Surrogate-model predictions

estimated HSE06 gives Al hopping between interstitial positions in zinc monoxide (P6_3mc) (wurtzite, +1 charge state) a migration barrier of 1.08 eV. surrogate r2SCAN predicts that V_O-mediated S_O diffusion in tin(II) oxide (P4/nmm) (tetragonal, +2 charge state) has a migration barrier of 1.49 eV. ML-r2SCAN gives Si migration by the interstitial mechanism in LiTaO3 (R3c) (rhombohedral, charge +2) a migration barrier of 1.58 eV. estimated r2SCAN gives As hopping between interstitial positions in scandium(III) oxide (Ia-3) (bixbyite, +3 charge state) a migration barrier of 1.95 eV. ML-predicted r2SCAN gives Cu migration by the interstitial mechanism in Y3Al5O12 (Ia-3d) (garnet, charge 0) a migration barrier of 0.31 eV. ML-estimated r2SCAN predicts that S hopping between interstitial positions in dicopper oxide (Pn-3m) (cuprite, neutral) has a migration barrier of 0.5 eV. ML-estimated HSE06 gives Hf hopping between interstitial positions in tin(IV) oxide (P4_2/mnm) (rutile, +3 charge state) a migration barrier of 1.28 eV. ML-estimated r2SCAN gives Y migration by the interstitial mechanism in Al2O3 (C2/m) (θ-phase, charge +3) a migration barrier of 1.4 eV.